Machine-learning estimates, not calculations

4H-SiC (space group P63mc), Cl on C's site next to O on C's site by ML-predicted HSE06 (remark: shallow levels aren't counted) => charge-state transition level (2+/+) under the CBM 1.08 eV
HfO2 (space group Pca21), W on Hf's site next to W on Hf's site by ML-HSE06 (remark: shallow levels aren't counted) => charge-state transition level (2−/4−) under the CBM 0.9 eV